Output of a DFT surrogate for materials that may not exist:

We ran ML-r2SCAN+rVV10 with HSE06 band edges on a TiO2 (101) [P4_2/mnm]/tetragonal ZnF2 (101) stack, coincidence cell 2 and found that its valence offset (film less substrate) is 1.94 eV.

We ran ML-r2SCAN+rVV10 on Cl2CoH2 in P4_2/mmc and found that its estimated band gap is 1.33 eV.